| formula | functional | remark | reversible work per unit area to separate the interface into two free surfaces [J/m2] |
|---|---|---|---|
| Pt3Sn(111) on BaO(001) (rock salt structure) | ML-r2SCAN+rVV10 | this method failed a lab check | 1.1 |